Estimates from a network trained on simulations for known or invented materials (not first-principles results).

When Hf2Zr7Sc3MnIr5 (P21/m) is calculated with ML-r2SCAN meta-GGA, the stiffness coefficient c12 is 104 GPa.
We ran ML-r2SCAN+rVV10 on the Nb4O5 (201)/Th3N4 (0001) interface, coincidence cell 2 and found that its minimum distance across the interface d_min is 2.00 Å.
When Au4Pd5Nb (P4/mmm) is calculated with ML-r2SCAN meta-GGA, the stiffness coefficient c66 is 40.0 GPa.
When Co2FeB3 (Cmcm) is calculated with ML-r2SCAN meta-GGA, the C_abs/V of a small sphere in water (700–1350 nm) is 4.40 μm²/μm³.
When Zn3Ni8 (Pm-3m) is calculated with ML-r2SCAN meta-GGA, the localized surface plasmon resonance quality factor −ε1/ε2 at 633 nm is 0.64.
When Zn2V4P (Fd-3m) is calculated with ML-r2SCAN meta-GGA, the fractional change in magnetic moment per fractional change in volume is 6.73.
When TiZnCu2O2Se2 (C2) (calculated at 300 K) is calculated with ML-r2SCAN meta-GGA, the 90% thermal conductivity accumulation frequency is 162 cm-1.
When Rh4RuPd7Ni2 (P-31m) is calculated with ML-r2SCAN meta-GGA, the Im ε_inter at ħω = 0.75 eV is 107.
When C13H8AgF3Mn2O3S2 (P-1) is calculated with ML-r2SCAN+rVV10 shifted to the HSE06 gap, the optical absorption edge at 10 μm⁻¹ (direct transitions only) is 4.34 eV.
We ran ML-r2SCAN+U on Cu5FePd6Ta13 (P63/m) and found that its modulus of elasticity is 185 GPa.
We ran ML-r2SCAN meta-GGA on Sn12Ni3TiPr4 (I4mm) and found that its real permittivity ε′ at 633 nm is -2.1.
We ran ML-r2SCAN meta-GGA on AlNiHf (P-62m) and found that its wavelength of the dip in R(λ) is 559 nm.